Estimates, from a fitted model

# ML-estimated forbidden gap [electron volts]; ML-estimated coefficient of thermal conductivity [W/m·K]
Ga$_{0.75}$Al$_{0.25}$FeO$_{3}$ is 2.28, 6.2
Zn$_{0.99}$As$_{0.01}$O is 3.30, 26
Ba$_{7}$Bi$_{4}$Se$_{13}$ is 1.04, 0.61
InAs$_{0.62}$P$_{0.38}$ is 0.73, 15
In0.29Ga0.71N is 2.35, 32
CaHBr$_{0.03}$Cl$_{0.97}$ (#129) is 4.90, 2.7
Zn$_{0.28}$Mn$_{2.72}$O$_{4}$ is 2.27, 4.2
GeBS$_{4}$Au is 2.43, 1.8
LiIn0.6Bi0.4Te2O6 (Pbca) is 3.62, 1.1
NdV$_{1.94}$BP$_{0.06}$O$_{8}$ is 3.23, 3.7
Al0.92In0.08P0.56Sb0.44 is 1.64, 8
Cd$_{6}$Hg$_{6}$Ge$_{3}$Se$_{2}$S$_{16}$ is 2.05, 0.66
FeZnS3O8 is 3.23, 2.0
Mg$_{2}$SiTe$_{4}$ is 1.67, 1.4
Y$_{2}$Te$_{3}$SeO$_{12}$ is 3.94, 1.3
SiAg$_{2}$As$_{2}$Se$_{6}$ (#147) is 1.74, 0.40